Estimates for ideal, clean interfaces

[surrogate r2SCAN+rVV10] Fm-3m NbC (100) on a P42/mnm ZnSb2O6 (100) substrate (remark: this method failed a lab check: work of separation): work of separation W_sep = 1.96 J m-2
[surrogate r2SCAN+rVV10] Pm-3m RuAl (100) on a P63/mmc Re (10-10) substrate: work of separation W_sep = 5.62 J m-2